Machine-learning estimates, not calculations

{"formula": "theta-Al2O3", "case": "substitutional Ga impurity at the Al site complexed with a substitutional Fe impurity at the Al site (Ga_{Al}–Fe_{Al})", "xc": "ML-predicted hybrid DFT (HSE06)", "pairing energy (neutral defects, energy released on pairing) [eV]": -0.04}
{"formula": "4H-SiC", "sg": "P63mc", "case": "O on C's site next to interstitial Fe", "xc": "ML-estimated hybrid DFT (HSE06)", "pairing energy (O_{C}^0 + Fe_{i}^0 -> (O_{C}–Fe_{i})^0, energy released on pairing) [eV]": 1.35}
{"formula": "cubic Sc2O3", "case": "substitutional Ti impurity at the Sc site complexed with a substitutional Mg impurity at the Sc site (Ti_{Sc}–Mg_{Sc})", "xc": "ML-estimated hybrid DFT (HSE06)", "pairing energy (Mg_{Sc}^0 + Ti_{Sc}^+ -> (Mg_{Sc}–Ti_{Sc})^+, energy released on pairing) [eV]": 0.12}
{"formula": "c-In2O3", "case": "interstitial Na complexed with a substitutional W impurity at the In site (Na_{i}–W_{In})", "xc": "ML-estimated hybrid DFT (HSE06)", "pairing energy (n-type limit, E_F = E_c, energy released on pairing) [eV]": -0.61}
{"formula": "zinc oxide (ZnO)", "case": "interstitial Co complexed with an O vacancy (Co_{i}–V_{O})", "xc": "ML-estimated hybrid DFT (HSE06)", "pairing energy (V_{O}^2+ + Co_{i}^2+ -> (V_{O}–Co_{i})^4+, energy released on pairing) [eV]": -1.53}
{"formula": "monoclinic HfO2", "sg": "P21/c", "case": "substitutional Na impurity at the Hf site complexed with a substitutional K impurity at the Hf site (Na_{Hf}–K_{Hf})", "xc": "ML-estimated hybrid DFT (HSE06)", "pairing energy (neutral defects, energy released on pairing) [eV]": 2.25}
{"formula": "α-quartz GeO2", "sg": "P3121", "case": "interstitial O complexed with interstitial Cu (O_{i}–Cu_{i})", "xc": "surrogate hybrid DFT (HSE06)", "pairing energy (Cu_{i}^2+ + O_{i}^+ -> (Cu_{i}–O_{i})^3+, energy released on pairing) [eV]": -1}
{"formula": "Si2N2O", "sg": "Cmc21", "case": "interstitial Li complexed with a N vacancy (Li_{i}–V_{N})", "xc": "ML-estimated hybrid DFT (HSE06)", "pairing energy (V_{N}^0 + Li_{i}^+ -> (V_{N}–Li_{i})^+, energy released on pairing) [eV]": 0.76}
{"formula": "baddeleyite (ZrO2)", "case": "interstitial N complexed with a substitutional In impurity at the Zr site (N_{i}–In_{Zr})", "xc": "ML-estimated hybrid DFT (HSE06)", "pairing energy (E_F = E_v + E_g/2, energy released on pairing) [eV]": 0.42}
{"formula": "wurtzite AlN", "sg": "P63mc", "case": "Fe on Al's site next to W on Al's site", "xc": "ML-hybrid DFT (HSE06)", "pairing energy (p-type limit, E_F = E_v, energy released on pairing) [eV]": -0.55}
{"formula": "alpha-quartz SiO2", "sg": "P3221", "case": "interstitial O complexed with a substitutional Al impurity at the Si site (O_{i}–Al_{Si})", "xc": "ML-predicted hybrid DFT (HSE06)", "pairing energy (Al_{Si}^- + O_{i}^0 -> (Al_{Si}–O_{i})^-, energy released on pairing) [eV]": 0.21}
{"formula": "Cu2O", "sg": "Pn-3m", "case": "interstitial F next to interstitial N", "xc": "ML-hybrid DFT (HSE06)", "pairing energy (F_{i}^- + N_{i}^+ -> (F_{i}–N_{i})^0, energy released on pairing) [eV]": 1.5}
{"formula": "beta-Ga2O3", "sg": "C2/m", "case": "interstitial F next to interstitial Ga", "xc": "ML-estimated hybrid DFT (HSE06)", "pairing energy (neutral defects, energy released on pairing) [eV]": 3.68}
{"formula": "cubic BAs", "sg": "F-43m", "case": "interstitial H complexed with a substitutional S impurity at the As site (H_{i}–S_{As})", "xc": "estimated hybrid DFT (HSE06)", "pairing energy (S_{As}^+ + H_{i}^- -> (S_{As}–H_{i})^0, energy released on pairing) [eV]": 1.44}
{"formula": "zinc-blende SiGe", "case": "interstitial Be complexed with a substitutional Sn impurity at the Si site (Be_{i}–Sn_{Si}), atomically ordered alloy", "xc": "surrogate hybrid DFT (HSE06)", "pairing energy (Sn_{Si}^0 + Be_{i}^0 -> (Sn_{Si}–Be_{i})^0, energy released on pairing) [eV]": 0.19}
{"formula": "indium phosphide (InP)", "case": "substitutional W impurity at the In site complexed with a substitutional Ga impurity at the P site (W_{In}–Ga_{P})", "xc": "ML-predicted hybrid DFT (HSE06)", "pairing energy (Ga_{P}^2- + W_{In}^+ -> (Ga_{P}–W_{In})^-, energy released on pairing) [eV]": 1.51}
{"formula": "diamond cubic Si", "sg": "Fd-3m", "case": "Pt on Si's site next to interstitial Cl", "xc": "estimated hybrid DFT (HSE06)", "pairing energy (Pt_{Si}^- + Cl_{i}^0 -> (Pt_{Si}–Cl_{i})^-, energy released on pairing) [eV]": 1.37}
{"formula": "gallium arsenide (GaAs)", "case": "substitutional Sn impurity at the Ga site complexed with a substitutional Na impurity at the Ga site (Sn_{Ga}–Na_{Ga})", "xc": "ML-predicted hybrid DFT (HSE06)", "pairing energy (n-type limit, E_F = E_c, energy released on pairing) [eV]": 0.56}
{"formula": "gallium nitride (GaN)", "case": "substitutional Si impurity at the N site complexed with a substitutional As impurity at the Ga site (Si_{N}–As_{Ga})", "xc": "ML-hybrid DFT (HSE06)", "pairing energy (neutral defects, energy released on pairing) [eV]": 2.69}
{"formula": "diamond-cubic Ge", "sg": "Fd-3m", "case": "N on Ge's site next to interstitial Li", "xc": "ML-hybrid DFT (HSE06)", "pairing energy (N_{Ge}^- + Li_{i}^+ -> (N_{Ge}–Li_{i})^0, energy released on pairing) [eV]": 0.98}
{"formula": "cubic CaF2", "case": "substitutional Zr impurity at the Ca site complexed with a substitutional Ga impurity at the Ca site (Zr_{Ca}–Ga_{Ca})", "xc": "estimated hybrid DFT (HSE06)", "pairing energy (Ga_{Ca}^2- + Zr_{Ca}^- -> (Ga_{Ca}–Zr_{Ca})^3-, energy released on pairing) [eV]": 0.93}
{"formula": "HfSiO4", "sg": "I41/amd", "case": "Sn on Si's site next to Y on Si's site", "xc": "ML-predicted hybrid DFT (HSE06)", "pairing energy (Sn_{Si}^0 + Y_{Si}^0 -> (Sn_{Si}–Y_{Si})^0, energy released on pairing) [eV]": 0.07}
{"formula": "cubic diamond (C)", "case": "interstitial Cu complexed with substitutional Si (Cu_{i}–Si_{C})", "xc": "ML-estimated hybrid DFT (HSE06)", "pairing energy (neutral defects, energy released on pairing) [eV]": 0.18}
{"formula": "HfZrO4", "sg": "Pc", "case": "C on Hf's site next to Na on Hf's site, an ordered alloy", "xc": "ML-hybrid DFT (HSE06)", "pairing energy (neutral defects, energy released on pairing) [eV]": 1.72}